Machine-learning estimates for known or invented materials (not first-principles results)

ML-DFT (r2SCAN) run on Mo₂Nb (space group C2/m, monoclinic) finished: bulk/shear modulus ratio = 2.44